| crystal | symmetry | functional | estimated bandgap [eV] |
|---|---|---|---|
| LiAgCuAlSe4 | I-4 | ML-r²SCAN+rVV10 | 0.00 |